Properties predicted by machine learning for possibly hypothetical materials (not simulated directly)

ML-r2SCAN run on orthorhombic Ca6Pd3S4O8 in No. 25 finished: width of the hyperbolic region = 0.733 eV
ML-r2SCAN run on orthorhombic Ir5Mg2Si in No. 55 finished: width of the hyperbolic region = 0.000 eV
ML-r2SCAN run on Ba2Mg4Ge3Si in P-4m2 finished: width of the hyperbolic region = 0.921 eV
ML-r2SCAN run on monoclinic La2Ni6ZnGe in No. 12 finished: width of the hyperbolic region = 0.000 eV
ML-r2SCAN run on tetragonal HfFe7P2 in No. 139 finished: width of the hyperbolic region = 0.000 eV
ML-r2SCAN run on tetragonal Sr3BaZn2 in No. 99 finished: width of the hyperbolic region = 0.000 eV
ML-r2SCAN run on rhombohedral Pr2NF in No. 166 finished: width of the hyperbolic region = 0.119 eV
ML-r2SCAN run on tetragonal Nb4AlZnRu2CN in No. 115 finished: width of the hyperbolic region = 0.000 eV
ML-r2SCAN run on ZrMnSn in P4/nmm finished: width of the hyperbolic region = 0.000 eV
ML-r2SCAN run on tetragonal W2GaSi in No. 99 finished: width of the hyperbolic region = 0.008 eV
ML-r2SCAN run on orthorhombic KHf2S4 in No. 59 finished: width of the hyperbolic region = 0.930 eV
ML-r2SCAN run on orthorhombic La5PtIn2 in No. 55 finished: width of the hyperbolic region = 0.000 eV
ML-r2SCAN run on Hf6GaP2 in P-62m finished: width of the hyperbolic region = 0.000 eV
ML-r2SCAN run on TiPt6Zn in P4/mmm finished: width of the hyperbolic region = 0.000 eV
ML-r2SCAN run on rhombohedral Ta2Cr3Si in No. 166 finished: width of the hyperbolic region = 0.000 eV
ML-r2SCAN run on trigonal ScZn2Ga in No. 143 finished: width of the hyperbolic region = 0.000 eV
ML-r2SCAN+rVV10 run on trigonal Sr2AuSe3 in No. 147 finished: width of the hyperbolic region = 0.738 eV
ML-r2SCAN run on tetragonal W2Cu4ZnGe3 in No. 115 finished: width of the hyperbolic region = 0.000 eV
ML-r2SCAN run on orthorhombic Rh12Ir3Sb in No. 47 finished: width of the hyperbolic region = 0.000 eV
ML-r2SCAN run on Si5Sn10Mo18 in P4/mmm finished: width of the hyperbolic region = 0.000 eV
ML-r2SCAN run on tetragonal Yb2NiPtN in No. 123 finished: width of the hyperbolic region = 0.000 eV
ML-r2SCAN run on tetragonal Sr4Ag2N in No. 139 finished: width of the hyperbolic region = 0.000 eV
ML-r2SCAN run on Y2Ni2Sc in I4cm finished: width of the hyperbolic region = 0.000 eV
ML-r2SCAN+rVV10 run on monoclinic PdAsTe4 in No. 10 finished: width of the hyperbolic region = 0.000 eV
ML-r2SCAN run on orthorhombic YSc2Au4Mg4 in No. 71 finished: width of the hyperbolic region = 0.000 eV
ML-r2SCAN run on tetragonal Sc4Pt3Ir in No. 123 finished: width of the hyperbolic region = 0.000 eV
ML-r2SCAN run on tetragonal Sr5Mg2Ge in No. 140 finished: width of the hyperbolic region = 0.000 eV
ML-r2SCAN run on rhombohedral BiGa2Sn in No. 166 finished: width of the hyperbolic region = 0.000 eV
ML-r2SCAN run on orthorhombic Sc2Ti19Al39 in No. 47 finished: width of the hyperbolic region = 0.000 eV
ML-r2SCAN run on orthorhombic La2CuGa3 in No. 25 finished: width of the hyperbolic region = 0.000 eV
ML-r2SCAN run on hexagonal YRh2Ga3 in No. 191 finished: width of the hyperbolic region = 0.000 eV
ML-r2SCAN run on UIrSn in P-62m finished: width of the hyperbolic region = 0.000 eV